Estimates, from a fitted model

# ML-estimated enthalpy of formation [eV/atom]; ML-estimated Debye temperature [K]; ML-estimated average atomic volume [Å³]; ML-estimated coefficient of thermal expansion [10⁻⁶ K⁻¹]
Ta1.59Sb2.41, -0.24 250 22.3 9.5
orthorhombic Sr2Ho2O5 (space group Pnma), -3.56 380 15.58 10.5
Sr10Hf3Mn6Al18, -0.27 310 22.3 15.1
Ta3Te4, -0.42 190 25.7 12.2
Yb2Mo3S12, -0.94 220 22.9 13.0
SbSCl0.975I0.025, -0.60 180 25.3 23.0
Ba4Os, 0.04 98 50.3 20.9
KSbCl6, -1.24 150 29.1 37.1
Sc6N4.95As0.05, -1.98 720 12.41 8.6
LiMo2ClO8, -1.50 280 14.94 26.2
HNO3, -0.43 280 10.73 38.2
Sr2MgN2, -0.76 350 19.21 13.0
NaTc0.92Re0.08O4, -1.69 280 14.15 39.9
CdBa7O12 (space group R-3), -2.28 270 17.66 17.6
HoB2Rh, -0.77 460 12.37 9.0
tungsten monoxide (WO), -1.13 390 11.25 6.7